The (102) surface plane of SnAl₂HgP₄ in I-42m was studied in ML-r²SCAN, where its ionization potential equals 5.61 eV. a-Si₀.₇₅Y₀.₂₅O₀.₅₈N₀.₈₇ was studied in ML-r2SCAN+rVV10 (remark: a learned potential made the glass), where its density equals 3.56 g/cm³. Within ML-r2SCAN+rVV10, the (10-17) surface of Ge3Te4 in R-3m is found to have a work function of 4.78 eV. Ta7NbAg8S24 in C2 was studied in ML-r²SCAN, where its mean lattice thermal conductivity with one isotope of each element at 300 K by the Boltzmann equation in r2SCAN equals 1.18 W/(m K). the rhombohedral AlF₃(01-12)/cubic InP(110) heterojunction was studied in ML-r2SCAN+rVV10 with HSE06 band edges, where its valence offset (film less substrate) equals -6.59 eV. AuSnCa₃ in Pm-3m was studied in ML-r²SCAN, where its mean linear thermal expansion at 300 K equals 17.7 ppm/K. Ga₁₂Sc₂Hf₄Y₂La in I4/mmm was studied in ML-r²SCAN, where its plasma frequency equals 3.09 eV. Zn₅Rh₆Nb in R-3m was studied in ML-r²SCAN, where its plasma frequency equals 4.00 eV. The (011) surface plane of TlCsSiS₃ in P-1 (from the bulk band edges) was studied in ML-r2SCAN+rVV10, where its ionization potential equals 4.75 eV. Within ML-r2SCAN with HSE06 band edges, a Ti₅Sn₃/GaAs(001) Schottky junction (remark: this method failed a lab check) is found to have an electron barrier of 0.61 eV. Within ML-r2SCAN+rVV10, Rb2CdBr2F2 in I4/mmm is found to have an electron effective mass of 0.45 m_e. PtAlO₄ in P2₁/c was studied in ML-GW (G0W0@r2SCAN), where its predicted band gap equals 0.65 eV. A Ca dopant on an Y site (CaY) in Y₇LaO₁₂ in C2/c was studied in ML-HSE06 (remark: further charges may be stable), where its transition level above valence band (0/-1) equals 0.69 eV. Within ML-r2SCAN with HSE06 band edges, Mo on Al's site in KCd2AlTe4 in I-42m (remark: further charges may be stable) is found to have a transition level above valence band (0/-1) of 1.68 eV. GaCu₂Ba₂ in Immm was studied in ML-r²SCAN, where its resistivity at 300 K equals 76 μΩ cm. P4/mmm BaNb4O6(001) on Pm-3m LaMg(100), fit 2 was studied in ML-r2SCAN+rVV10 (remark: this method failed a lab check), where its work of separation equals 2.20 J/m². Within ML-r2SCAN and HSE06, MnMgN₂ in C2/m is found to have an electronic permittivity of 9.5. The (110) surface plane of C₂H₇BaO₈P in P2₁/c was studied in ML-r2SCAN+rVV10, where its surface energy equals 0.45 J/m2. the cubic CoCr₂O₄(110)/tetragonal MnF₂(100) heterojunction was studied in ML-r2SCAN+rVV10 with HSE06 band edges, where its valence offset (film less substrate) equals 0.86 eV. Within ML-r2SCAN+U+rVV10, Cr₃PuK₄Cs₆Br₂₄ in C2/c is found to have an electron effective mass of 17.8 m_e. Cr₂Mn₄CaO₁₂ in C2 was studied in ML-r2SCAN+U+rVV10, where its hole mass equals 5.2 m_e. Fm-3m LiCl(100) on Cmmm Nb5B6(010) was studied in ML-r2SCAN+rVV10 (remark: this method failed a lab check), where its work of separation equals 0.96 J/m². Li2PdN2 in Immm was studied in ML-r2SCAN+rVV10, where its formation energy equals -0.23 eV/atom. a-Te₇₀As₃₀ was studied in ML-HSE06 (remark: a learned potential made the glass), where its predicted gap without tail states equals 1.25 eV.